Surrogate-model predictions

With ML-estimated HSE06, we obtain for a Se_As substitution next to a Cr_i interstitial in zinc-blende GaAs (F-43m) a binding energy for Se_As(+1) + Cr_i(+1) → Se_As–Cr_i(+2) of -0.28 eV.
Calculations on a single Be atom replacing Zn with interstitial H as its nearest neighbour in wurtzite ZnO (P63mc) with surrogate HSE06 yield a binding energy of the neutral pair of 0.42 eV.